Estimated by a model fitted to DFT

We ran ML-predicted HSE06 on a Nb_Hf-Be_i pair in monoclinic HfO2 (P21/c) and found that its binding energy (positive if they attract) (Nb_Hf(-1) + Be_i(-2) → Nb_Hf–Be_i(-3)) is 0.14 eV.